Neural-network predictions for possibly hypothetical materials

Compound	Symmetry	Method	Remark	Top optical phonon [cm⁻¹]
Zr2Zn2Si4Se7O7	Pm	ML-r2SCAN	without LO-TO splitting	1138
monoclinic Al2FeGe2	C2/m, monoclinic	ML-r2SCAN	without LO-TO splitting	363
monoclinic Ti4GdCa3O12	Pm, monoclinic	ML-r2SCAN+U	without LO-TO splitting	765
trigonal Cs2ZrF6 (cesium hexafluorozirconate)	P-31m, trigonal	ML-r2SCAN	without LO-TO splitting	563
monoclinic RuLaSr2O6	C2/m, monoclinic	ML-r2SCAN	without LO-TO splitting	725
tetragonal Cr5P3	I4/mcm, tetragonal	ML-r2SCAN	without LO-TO splitting	448
monoclinic C8H12Br2O4	P21/c, monoclinic	ML-r2SCAN+rVV10	without LO-TO splitting	3229
hexagonal Ca5Nb3O12F	P63/m, hexagonal	ML-r2SCAN	without LO-TO splitting	877
rhombohedral ZrLa2CaO6	R3, rhombohedral	ML-r2SCAN	without LO-TO splitting	631
hexagonal Al3CuCa3Ge2	P-62m, hexagonal	ML-r2SCAN	without LO-TO splitting	311
hexagonal ZnBaGe	P63/mmc, hexagonal	ML-r2SCAN	without LO-TO splitting	187
orthorhombic GaSr6N5	Amm2, orthorhombic	ML-r2SCAN	without LO-TO splitting	588